Estimated by a model fitted to DFT

wurtzite GaN (space group P63mc), nearest-neighbour configuration of Ge substituting for Ga and Cu at a site normally held by Ga
functional: ML-estimated HSE06
binding energy (positive if they attract) (Fermi level at the conduction band's bottom): 0.95 eV

wurtzite ZnO (space group P63mc), Cl on O's site next to Mg on Zn's site
functional: ML-predicted HSE06
energy lowering upon pairing, Cl_O(+1) + Mg_Zn(0) → Cl_O–Mg_Zn(+1): -0.11 eV

zinc-blende ZnS, Ag on Zn's site next to P on S's site
functional: ML-HSE06
fixed-charge binding energy (q = +2): 0.75 eV

C (space group Fd-3m), B in place of one C atom next to a K interstitial
functional: ML-estimated HSE06
binding energy when E_F lies at the valence band's top: 1.24 eV

2H-WS2 (space group P63/mmc), P_S-P_W complex
functional: ML-predicted HSE06
stabilization energy of the pair in P_S(0) + P_W(0) → P_S–P_W(0): 0.62 eV

baddeleyite-type HfO2, nearest-neighbor pair of S substituting for O and P at a Hf site
functional: surrogate HSE06
binding energy (positive if they attract) (Fermi level at the conduction band's bottom): 1.4 eV

4H-SiC (space group P63mc), Pd on C's site next to interstitial vanadium (V, which isn't a vacancy)
functional: surrogate HSE06
complex binding energy (neutral pair from neutral constituents, positive if bound): 2.55 eV

B3 AlAs, Ni at an interstitial site adjacent to the V_Al defect
functional: estimated HSE06
E_B (neutral): 1.52 eV

alpha-Al2O3, interstitial Be atom immediately neighbouring an extra Mn atom between lattice sites
functional: ML-predicted HSE06
binding energy of the pair in charge state +2: 0.75 eV

zinc-blende CdTe (space group F-43m), vacant tellurium site paired with a copper atom at an interstitial site
functional: estimated HSE06
binding energy evaluated at the valence band's top: -0.46 eV

In0.5Ga0.5As, with In and Ga in alternate (001) planes (the real alloy is mostly random), complex of As in place of one Ga atom and a Fe_Ga substitution
functional: estimated HSE06
fixed-charge binding energy for As_Ga(+1) + Fe_Ga(-1) → As_Ga–Fe_Ga(0): 0.39 eV

zinc-blende GaAs, F_As substitution next to a Li interstitial
functional: ML-HSE06
binding energy in the neutral charge state: 0.67 eV

zircon, ZrSiO4, substitutional Sr on the Si sublattice next to a C interstitial
functional: ML-estimated HSE06
binding energy (positive if they attract) (Sr_Si(0) + C_i(+4) → Sr_Si–C_i(+4)): 1.57 eV

zircon-type HfSiO4, substitutional Ti on the Hf site paired with C occupying one O site at nearest-neighbour distance
functional: surrogate HSE06
binding energy (positive if they attract) (C_O(+4) + Ti_Hf(0) → C_O–Ti_Hf(+4)): 1.2 eV

h-BN (space group P63/mmc), Li occupying one B site with Al occupying one B site as its nearest neighbour
functional: ML-HSE06
neutral binding energy: 1.2 eV

rutile SnO2, C_Sn-F_i complex
functional: ML-estimated HSE06
binding energy (positive if they attract) (C_Sn(0) + F_i(-1) → C_Sn–F_i(-1)): 0.66 eV